# Output of a DFT surrogate for materials that may not exist (not simulated directly)

Q: What does ML-DFT-r2SCAN give for monoclinic Ga₂CoMn₅ (P2₁/c)?
A: The modulus of elasticity in shear is 59 GPa.

Task: estimate the ML-DFT-r2SCAN result for trigonal Ag₈TlLa₇Se₁₅ (P3m1).
Answer: modulus of elasticity in shear 16.1 GPa